At the ML-DFT (r2SCAN) level, TiMnRhSi (No. 216) shows a polaron-renormalized hole effective mass of 0.44 m₀.

At the ML-DFT (r2SCAN) level, LaBi(BO3)2 (No. 57) shows a polaron-renormalized hole effective mass of 7.1 m₀.

According to ML-r2SCAN+rVV10 and r2SCAN, Ba3BiP (No. 62) has a polaron-renormalized hole effective mass of 1.31 m₀.

At the ML-r2SCAN+rVV10 and r2SCAN level, Rb2AgBiF6 (No. 225) shows a polaron-renormalized hole effective mass of 2.67 m₀.

According to ML-DFT (r2SCAN), rubidium molybdate (Rb2MoO4) (No. 70) has a polaron-renormalized hole effective mass of 17.7 m₀.

According to ML-DFT (r2SCAN), Mg2Cd6PRhSe9 (No. 147) has a polaron-renormalized hole effective mass of 2.40 m₀.

At the ML-r2SCAN+rVV10 and r2SCAN level, Cs2Pt(OH)6 (No. 147) shows a polaron-renormalized hole effective mass of 16.4 m₀.

At the ML-DFT (r2SCAN) level, AcBO3 (No. 11) shows a polaron-renormalized hole effective mass of 6.0 m₀.

At the ML-DFT (r2SCAN) level, strontium selenide (SrSe) (No. 9) shows a polaron-renormalized hole effective mass of 1.57 m₀.

According to ML-DFT (r2SCAN), Cd2Al2Te5 (No. 5) has a polaron-renormalized hole effective mass of 0.62 m₀.

According to ML-r2SCAN+rVV10 and r2SCAN, potassium diselenide (K2Se2) (No. 194) has a polaron-renormalized hole effective mass of 4.4 m₀.

At the ML-r2SCAN+rVV10 and r2SCAN level, NaScGeS4 (No. 62) shows a polaron-renormalized hole effective mass of 1.63 m₀.

According to ML-DFT (r2SCAN), Th3TiO8 (No. 121) has a polaron-renormalized hole effective mass of 5.6 m₀.

At the ML-DFT (r2SCAN) level, ScRuNOF6 (Cm) shows a polaron-renormalized hole effective mass of 18.0 m₀.

According to ML-r2SCAN+rVV10 and r2SCAN, BNSe (No. 1) has a polaron-renormalized hole effective mass of 0.81 m₀.

At the ML-DFT (r2SCAN) level, AGGS (AgGaGeS4) (No. 82) shows a polaron-renormalized hole effective mass of 1.91 m₀.

At the ML-DFT (r2SCAN) level, ordered Zr0.75Ti0.25O2 (No. 121) shows a polaron-renormalized hole effective mass of 4.5 m₀.

At the ML-DFT (r2SCAN) level, Al20Po3Te9P12 (P21/c) shows a polaron-renormalized hole effective mass of 0.81 m₀.

According to ML-DFT (r2SCAN), K3NbSn5Se4S5 (No. 160) has a polaron-renormalized hole effective mass of 1.20 m₀.

At the ML-DFT (r2SCAN) level, C10H9N3 (No. 2) shows a polaron-renormalized hole effective mass of 6.0 m₀.

According to ML-DFT (r2SCAN), Sr3MgSiN4 (No. 52) has a polaron-renormalized hole effective mass of 3.43 m₀.

According to ML-r2SCAN+rVV10 and r2SCAN, C10H10O5Pb (P-1) has a polaron-renormalized hole effective mass of 9.8 m₀.

At the ML-DFT (r2SCAN) level, MgSi3S7 (P-1) shows a polaron-renormalized hole effective mass of 3.51 m₀.

According to ML-DFT (r2SCAN), Y4O4Se3 (No. 38) has a polaron-renormalized hole effective mass of 1.02 m₀.

At the ML-DFT (r2SCAN) level, Rb2CdSiSe2S2 (No. 42) shows a polaron-renormalized hole effective mass of 3.11 m₀.

At the ML-DFT (r2SCAN) level, Na5Ag3S4 (Pccm) shows a polaron-renormalized hole effective mass of 1.90 m₀.

At the ML-DFT (r2SCAN) level, K2TcOCl5 (No. 62) shows a polaron-renormalized hole effective mass of 11.3 m₀.

At the ML-r2SCAN+rVV10 and r2SCAN level, ordered Zn0.75Cd0.25SiSb1.25P0.75 (No. 5) shows a polaron-renormalized hole effective mass of 0.231 m₀.

At the ML-DFT (r2SCAN) level, SrMg2Sc2N4 (No. 8) shows a polaron-renormalized hole effective mass of 2.42 m₀.

According to ML-DFT (r2SCAN), TaHfSbO6 (No. 102) has a polaron-renormalized hole effective mass of 4.3 m₀.

At the ML-DFT (r2SCAN) level, PtSiS (No. 29) shows a polaron-renormalized hole effective mass of 0.50 m₀.

At the ML-r2SCAN+rVV10 and r2SCAN level, Ba3SrLiGaSb4 (No. 65) shows a polaron-renormalized hole effective mass of 0.41 m₀.